Machine-learning estimates, not calculations

We ran ML-estimated r2SCAN+rVV10 on SiS2 (010) (Ibam) covered by RuB2 (110) (Pmmn) (remark: this method failed a lab check: work of separation) and found that its work of separation is 0.61 J/m².

When Rb2Se3 (010) (Cmc2_1) covered by Sr3Sn2O7 (100) (Cmcm) is calculated with ML-estimated r2SCAN+rVV10, the work of separation is 0.46 J/m².

We ran ML-estimated r2SCAN+rVV10 on Os (0001)/OsO2 (101) (remark: this method has passed no lab check, and failed one on pairs that react) and found that its work of separation is 3.18 J/m².

We ran ML-estimated r2SCAN+rVV10 on As2Se3 (010) (P2_1/c) covered by Sr2Nb5O9 (001) (P4/mmm) (remark: this method failed a lab check: work of separation) and found that its work of separation is 0.92 J/m².

We ran ML-estimated r2SCAN+rVV10 on Y2BiO2 (001) (I4/mmm) covered by CoGe (001) (C2/m) and found that its work of separation is 2.62 J/m².

We ran ML-estimated r2SCAN+rVV10 on Fm-3m K2S(111) on Cmc21 Ge2ON2(010) and found that its work of separation is 1.14 J/m².

When Pm-3n V3Si(100) on Fm-3m RbH(100) is calculated with ML-estimated r2SCAN+rVV10 (remark: this method failed a lab check: work of separation), the work of separation is 0.99 J/m².

We ran ML-estimated r2SCAN+rVV10 on I4/mcm Mo5Ge3(110) on Fm-3m NaI(100) (remark: this method failed a lab check: work of separation) and found that its work of separation is 0.67 J/m².

When Sn (110) (I4_1/amd) covered by TiAl (110) (P4/mmm) is calculated with ML-estimated r2SCAN+rVV10, the work of separation is 2.02 J/m².

We ran ML-estimated r2SCAN+rVV10 on MoB (001) (I4_1/amd) covered by LaTe (100) (Fm-3m) and found that its work of separation is 2.07 J/m².

When P63/mmc Mo2GaC(0001) on Pm-3m LaCd(111) is calculated with ML-estimated r2SCAN+rVV10, the work of separation is 2.97 J/m².

We ran ML-estimated r2SCAN+rVV10 on SrZrO3 (001) (Pnma) covered by V3B2 (201) (P4/mbm) (remark: this method failed a lab check: work of separation) and found that its work of separation is 2.63 J/m².

We ran ML-estimated r2SCAN+rVV10 on Hf3AlN (001) (Cmcm) covered by ZrSi2 (010) (Cmcm) and found that its work of separation is 3.54 J/m².

We ran ML-estimated r2SCAN+rVV10 on Cmcm ZrTe5(010) on Fm-3m Co2FeGa(111) and found that its work of separation is 1.58 J/m².

When Sr2In2O5 (100) (Ima2) covered by NaBr (110) (Fm-3m) is calculated with ML-estimated r2SCAN+rVV10, the work of separation is 0.67 J/m².

When MgCN2 (11-20) (R-3m) covered by HoS (100) (Fm-3m) is calculated with ML-estimated r2SCAN+rVV10 (remark: this method failed a lab check: work of separation), the work of separation is 0.81 J/m².

We ran ML-estimated r2SCAN+rVV10 on V3B4 (001) (Immm) covered by Cd (10-10) (P6_3/mmc) and found that its work of separation is 2.71 J/m².

We ran ML-estimated r2SCAN+rVV10 on VB (010) (Cmcm) covered by RuAl (111) (Pm-3m) and found that its work of separation is 5.54 J/m².

We ran ML-estimated r2SCAN+rVV10 on Sr2Ta2O7 (010) (Cmcm) covered by Ta2C (01-11) (P-3m1) (remark: this method failed a lab check: work of separation) and found that its work of separation is 1.29 J/m².

We ran ML-estimated r2SCAN+rVV10 on TiTc (111) (Pm-3m) covered by Ni3B (010) (Pnma) and found that its work of separation is 5.08 J/m².

When P6/mmm NbB2(11-20) on R-3m BaGeF6(11-20) is calculated with ML-estimated r2SCAN+rVV10 (remark: this method failed a lab check: work of separation), the work of separation is 0.51 J/m².

We ran ML-estimated r2SCAN+rVV10 on LaCu2 (10-10) (P6/mmm) covered by Ti2AlN (0001) (P6_3/mmc) and found that its work of separation is 3.75 J/m².

When AuSn4 (010) (Ccce) covered by ThP (100) (Fm-3m) is calculated with ML-estimated r2SCAN+rVV10, the work of separation is 1.23 J/m².

We ran ML-estimated r2SCAN+rVV10 on Ba3P2O8 (0001) (R-3m) covered by Zn (0001) (P6_3/mmc) (remark: this method failed a lab check: work of separation) and found that its work of separation is 0.34 J/m².

When La (111)/Ca-ended CaZrO3 (010) is calculated with ML-estimated r2SCAN+rVV10 (remark: this method failed a lab check: a work of adhesion's change between two substrates), the work of separation is 1.29 J/m².

When MoO2 (100) (P4_2/mnm) covered by NiMnSb (100) (F-43m) is calculated with ML-estimated r2SCAN+rVV10, the work of separation is 1.75 J/m².

When Sn (110) (I4_1/amd) covered by ZrTe5 (010) (Cmcm) is calculated with ML-estimated r2SCAN+rVV10, the work of separation is 0.36 J/m².

We ran ML-estimated r2SCAN+rVV10 on Gd2BiO2 (103) (I4/mmm) covered by Ti2N (210) (P4_2/mnm) and found that its work of separation is 2.76 J/m².

When Cu2ZnGeSe4 (001) (I-42m) covered by Sn (100) (I4_1/amd) is calculated with ML-estimated r2SCAN+rVV10 (remark: this method failed a lab check: work of separation), the work of separation is 0.67 J/m².

When Al (001)/Sr-ended SrHfO3 (010) is calculated with ML-estimated r2SCAN+rVV10 (remark: this method failed a lab check: a work of adhesion's change between two substrates), the work of separation is 1.03 J/m².

When GdScO3 (001) (Pnma) covered by MnPt (001) (P4/mmm) is calculated with ML-estimated r2SCAN+rVV10 (remark: this method failed a lab check: work of separation), the work of separation is 2.04 J/m².

When LiPd (10-10) (P-6m2) covered by TiGa3 (112) (I4/mmm) is calculated with ML-estimated r2SCAN+rVV10, the work of separation is 2.99 J/m².